| Crystal | Space group | Case | Functional | Remark | Result |
|---|---|---|---|---|---|
| VGeBr3 | Cmcm | - | ML-r2SCAN+rVV10 | - | hole eff. mass 4.0 mₑ |
| Sc12Ti18Al5 | I4/mmm | (001) surface | ML-RPBE | - | energy of adsorption of CO (GGA-RPBE) -3.30 eV |
| a-Al<sub>0.64</sub>Ca<sub>0.25</sub>Ba<sub>0.11</sub>O<sub>1.32</sub> | - | - | ML-r2SCAN+rVV10 | a learned potential made the glass | ΔE<sub>form</sub> -3.27 eV per atom |
| Y3WO6(ScO3) | P63 | at 300 K | ML-r2SCAN | - | phonon thermal conductivity of the isotopically pure crystal 2.66 W/mK |